formula, space group, method, effective mass of electrons [m_0]
RhPoCl, P21, ML-r2SCAN+rVV10, 0.66
Cs3Rb2ReO6, C2/m, ML-r2SCAN+U, 0.98
C16H16Ag2F6N2O6S4, P-1, ML-r2SCAN+rVV10, 5.5
Sr2BiScO6, Fm-3m, ML-r2SCAN, 0.53